Estimated by a model fitted to DFT

| Formula | Symmetry | Case | Method | Remark | Result |
|---|---|---|---|---|---|
| 3C-SiC | F-43m | B on Si's site next to Ge on Si's site | ML-HSE06 | shallow levels aren't counted | (0/−) acceptor level above the valence band 0.4 eV |
| α-gallium mononitride | - | V<sub>Ga</sub>-Ni<sub>i</sub> complex | ML-HSE06 | shallow levels aren't counted | (0/−) acceptor level above the valence band 1.26 eV |
| monoclinic gallium sesquioxide | - | Mo<sub>Ga</sub>-F<sub>i</sub> complex | ML-HSE06 | - | E<sub>bind</sub> (neutral pair from neutral constituents, energy cost of separating the pair) 2.52 eV |
| hexagonal La2O3 | P-3m1 | F on O's site next to interstitial Ni | surrogate HSE06 | - | E<sub>bind</sub> (F<sub>O</sub><sup>-</sup> + Ni<sub>i</sub><sup>2-</sup> -> (F<sub>O</sub>–Ni<sub>i</sub>)<sup>3-</sup>, energy cost of separating the pair) 0.68 eV |